Surrogate-model predictions

estimated HSE06 hybrid DFT gives the complex formed by a substitutional oxygen impurity at the carbon site and an iron interstitial defect in 4H-SiC an Eb ((O_{C}-Fe_{i})⁰ from O_{C}⁰ + Fe_{i}⁰, positive = bound) of 1.35 eV.

ML-predicted HSE06 hybrid DFT gives Sn on Hf's site next to Y on Hf's site in HfO2 (Pca21) an Eb ((Sn_{Hf}-Y_{Hf})⁻³ from Sn_{Hf}⁻² + Y_{Hf}⁻¹, positive = bound) of -0.18 eV.